Throughout this document, values are a machine-learned model's estimates of what the named functional would produce, not calculations or measurements. Some random noise has been added.

For the complex binding energy (sum of the two neutral formation energies minus that of the neutral pair) of a complex of O occupying one Ge site and a single Si atom replacing Ge at nearest-neighbour separation in Ge (Fd-3m), ML-HSE06 yields 0.9 eV.
ML-r2SCAN+rVV10 | Pd(111) bonded to TiN(110) (rock salt structure) with 7.9 atoms of Cl per square nanometre in between (remark: this method has passed no lab check, and failed one on pairs that react) | impurity-modified work of separation | about 0.89 J/m2
Entry for an interstitial Cu atom with the Au_i defect as its nearest neighbour in silicon: ML-HSE06 pair binding energy (energy of the isolated neutral defects minus that of the neutral pair) = about 0.9 eV.
Next is Sr substituting for Zr and an interstitial Al atom in adjacent positions in the HfZrO4 lattice, where ML-HSE06 puts the pair binding energy (neutral charge states, negative if unbound) at 6.2 eV.
The predicted pair dissociation energy (energy needed to split the neutral pair into isolated neutral defects) for the V_C defect in the first coordination shell of a single Cr atom replacing Si in 3C-SiC, using ML-HSE06, is 2.42 eV.
The ML-HSE06 data give the capture energy (drop in energy on adding one neutral interstitial to the neutral cluster) for the W interstitial trapped by a single Te2V defect in silicon as 1.9 eV.
The ML-HSE06 result for the defect binding energy (pair and separate parts all uncharged, positive means bound) of InGaZnO4 containing substitutional Ti on the Ga site and an interstitial Mn atom as nearest neighbours is 0.7 eV.
If you need the interstitial trapping energy for a single Mn interstitial attached to a vacancy whose nearest neighbours include three B in silicon (remark: all defects neutral), ML-HSE06 gives about 3.0 eV.
For a system consisting of In(101) bonded to C49-type ZrSi2(001) with a sheet density of 5.5e14 Cr atoms per cm² in between (remark: not checked against measurements), the ML-r2SCAN interfacial work of separation is 1.66 J/m².
Using ML-HSE06, we find that the pair binding strength (energy by which the neutral pair lies below its separate neutral constituents) for a pair of adjacent defects in anatase TiO2 comprising the Na_i defect and the Ga-on-Ti substitution is 3.20 eV.
The ML-r2SCAN prediction for the relaxed separation work (lower of the values for leaving the impurity on the film or on the substrate) of scheelite-type HfGeO4(001) coated with Au(001), with B at a coverage of 2/3 ML at the boundary (remark: not checked against measurements) is 0.9 J/m2.
For a complex of one Si atom in place of a host O atom and one F atom in place of a host O atom at nearest-neighbour separation in monoclinic HfO2, the pair binding strength (energy by which the neutral pair lies below its separate neutral constituents) at the ML-HSE06 level of theory is 1.9 eV.
Applied to the first-neighbour pair formed by Ag substituting for Zn and O at an interstitial site in ZnTe (F-43m), ML-HSE06 gives the neutral-state binding energy as 0.72 eV.
